ML estimates (not calculations).

With ML-r2SCAN with HSE06 band edges, we obtain for NiAs deposited on Ga2AsP(110) (remark: this method failed a lab check) an n-type Schottky barrier of 1.10 eV.
Calculations on Ga3CdMg2Ac3O12 in P-1, triclinic with ML-r2SCAN yield a K_0 of 138 GPa.
With ML-r2SCAN, we obtain for Sc3CrGa4Rh6 intermetallic in C222_1, orthorhombic an elastic shear modulus of 71 GPa.
Calculations on Be2GaAl3O8 in P21/c with ML-r2SCAN yield a K_0 of 230 GPa.
Calculations on the junction between Pb0.5Sr0.5SnO3 and KSb0.75Ta0.25O3, coherently strained to (001)-oriented Ba0.5Ca0.5HfO3 with an ML model of a dielectric-dependent hybrid + spin-orbit coupling (remark: this method failed a lab check) yield a valence band step from KTa0.25Sb0.75O3 to Sr0.5Pb0.5SnO3 of 0.67 eV.
Calculations on the (100) surface of Na3Li8Er3O10 (sodium lithium erbium oxide) in C2/c, monoclinic with an ML model of the study of adsorption in HSE06+D4 (starting from r2SCAN+rVV10's structures) yield an adsorption energy E_ads of CO calculated using HSE06 with the D4 dispersion correction of -0.77 eV.
Calculations on Al2MgHo2Te4O6 in Cc, monoclinic with ML-r2SCAN (remark: without LO-TO splitting) yield a highest Γ-point phonon frequency of 779 cm⁻¹.
Calculations on CuZn2Al2Sm3Te10 in P-1, triclinic with ML-r2SCAN+rVV10 yield a K_0 of 39.9 GPa.
Calculations on Fm-3m Ag(111) on a Cc Cu2SiS3(010) substrate with ML-r2SCAN+rVV10 (remark: this method failed a lab check) yield a work of separation (WoS) of 1.05 J/m².
With ML-HSE06, we obtain for amorphous Si58Mg34Y5Co3 oxide (remark: a learned potential made the glass) an estimated E_g including tail states of 5.30 eV.
With ML-HSE06 on a learned potential's paths, we obtain for Ca diffusion via vacancies in Ca3SrTa2O9 (calcium strontium tantalum oxide) in P6_3/mmc, hexagonal (ion charge: 2, path: the easiest) a migration barrier of 1.39 eV.
With ML-r2SCAN+rVV10, we obtain for Pt3Sn(111)/TaN-terminated TaN(0001) (ε-TaN structure) (remark: this method failed a lab check) an interfacial cleavage energy of 2.08 J/m².
Calculations on the (101) surface of Sr2ReN2 (strontium rhenium nitride) in I4/mmm, tetragonal with ML-r2SCAN+rVV10 yield a workfunction of 2.06 eV.
With ML-r2SCAN with HSE06 band edges, we obtain for CaMg2 deposited on SiGe(110) (remark: this method failed a lab check) an n-type Schottky barrier of 0.62 eV.
Calculations on amorphous Zr81Hf19 oxynitride with 24% N with ML-r2SCAN with HSE06's shift (remark: a learned potential made the glass; this method failed a lab check) yield an estimated Tauc optical gap of 3.54 eV.
Calculations on YCu5 deposited on 4H-SiC(000-1) with ML-r2SCAN with HSE06 band edges (remark: this method failed a lab check) yield an n-type Schottky barrier of 1.94 eV.
With ML-r2SCAN+rVV10, we obtain for Ga(010)/SrF2(111) (fluorite type) (remark: this method failed a lab check) an interfacial cleavage energy of 0.32 J/m².
With ML-r2SCAN with HSE06 band edges, we obtain for O_i in Zn2SiO4 in P4_122, tetragonal (under the most favorable growth conditions for the defect) (remark: further charges may be stable) a formation energy with the Fermi level at midgap of 3.55 eV.
Calculations on TiN(001) on CaMoO4(001) (scheelite structure) with ML-r2SCAN+rVV10 (remark: this method failed a lab check) yield an interfacial cleavage energy of 0.91 J/m².
Calculations on 1L-WSSe (S side down) in contact with IrO2(110) with ML-r2SCAN+rVV10 with HSE06 band edges (remark: this method failed a lab check) yield an n-type Schottky barrier of 1.41 eV.
Calculations on InBiO3 in Cmc21 with ML-r2SCAN and r2SCAN+rVV10 yield a static relative permittivity of 29.8.
Calculations on Cs2RbRh3O6 in P63/mmc with ML-HSE06 yield a high-frequency dielectric constant ε_∞ of 5.03.
With ML-r2SCAN+rVV10 with HSE06 band edges, we obtain for Rh(111)/LaPO4(010) (monazite type) an n-type Schottky barrier of 3.99 eV.
Calculations on Re deposited on diamond(111) with ML-r2SCAN with HSE06 band edges (remark: this method failed a lab check) yield an n-type Schottky barrier of 4.43 eV.
With ML-r2SCAN with HSE06 band edges, we obtain for TiRu deposited on β-Ga2O3(001) (remark: this method failed a lab check) an n-type Schottky barrier of -0.06 eV.
Calculations on Ca3ScTa4O12 (calcium scandium tantalum oxide) in Pm, monoclinic with ML-HSE06 yield an estimated band gap of 0.05 eV.
With ML-r2SCAN+rVV10, we obtain for a bilayer of Ca3Fe2O5Br2 (remark: this method failed a lab check) a reversible work of separation per unit interface area of 0.300 J/m².
Calculations on Y2Ni5Zn5 intermetallic in Pmmm, orthorhombic with ML-r2SCAN yield an ω_p of 4.49 eV.
Calculations on Zr2Si10Ni3Pd3W18 in P-4m2, tetragonal with ML-r2SCAN yield a K_0 of 251 GPa.
Calculations on BaNd2Ga2O7 (barium neodymium gallium oxide) in P1, triclinic with ML-r2SCAN yield an enthalpy of formation of -2.95 eV/atom.
With ML-HSE06 + spin-orbit coupling, we obtain for the junction between Ga0.5In0.5P and Ga0.375In0.625P, coherently strained to (001)-oriented GaAs (remark: this method failed a lab check) a valence band step from In0.625Ga0.375P to In0.5Ga0.5P of -0.06 eV.
With ML-HSE06, we obtain for Mg2Zr3Zn3S11 in P-31m a high-frequency dielectric constant ε_∞ of 6.52.